Surrogate-model predictions

surrogate HSE06 predicts that Al on Si's site next to interstitial vanadium (V, which isn't a vacancy) in 3C-SiC (F-43m) has an Eb ((Al_Si–vanadium_i)⁰ from Al_Si⁻ + vanadium_i⁺, positive = bound) of 0.89 eV. ML-estimated HSE06 gives the Be_Hf–Na_i complex in monoclinic HfO2 (remark: shallow levels aren't counted) a (+/-) charge transition level above the VBM of 1.15 eV.